Crystal  Symmetry  Functional  Mean lattice thermal conductivity with one isotope of each element at 300 K by the Boltzmann equation in r2SCAN [W/(m K)]
tetragonal Ag2BeGeTe4  I-4, no. 82  ML-r²SCAN  1.69